Surrogate-model predictions

## wurtzite gallium nitride, interstitial Zr diffusion, +4 charge state
ML-predicted r2SCAN results
migration barrier: 1.74 eV

## corundum (alumina), Si–Cu defect pair (Si$_{\mathrm{Al}}$–Cu$_{\mathrm{i}}$)
ML-estimated HSE06 results
remark: shallow levels aren't counted
transition level below conduction band (+2/0): 2.23 eV

## 4H-SiC (space group P63mc), S on C's site next to S on C's site
ML-estimated HSE06 results
remark: shallow levels aren't counted
transition level below conduction band (+1/0): 0.32 eV

## monoclinic HfO2 (space group P21/c), F on O's site next to Nb on Hf's site
ML-predicted HSE06 results
remark: shallow levels aren't counted
transition level above valence band (0/-2): 5.67 eV

## α-quartz SiO2 (space group P3221), Ag on Si's site next to Sc on Si's site
ML-HSE06 results
binding energy (positive if they attract) (Ag_Si(0) + Sc_Si(0) → Ag_Si–Sc_Si(0)): 1.52 eV

## zinc-blende boron arsenide, C–O defect pair (C$_{\mathrm{B}}$–O$_{\mathrm{i}}$)
ML-estimated HSE06 results
binding energy (positive if they attract) (C_B(0) + O_i(0) → C_B–O_i(0)): 0.5 eV

## c-silicon, Si–Si defect pair (Si$_{\mathrm{i}}$–Si$_{\mathrm{i}}$)
ML-HSE06 results
binding energy (positive if they attract) (Si_i(0) + Si_i(0) → Si_i–Si_i(0)): 3.64 eV